Machine-learning estimates, not calculations

ML-estimated HSE06 run on HfO2 (space group Pca21), Ba on Hf's site next to Nb on Hf's site (remark: shallow levels aren't counted) finished: transition level above valence band (+2/+1) = 0.6 eV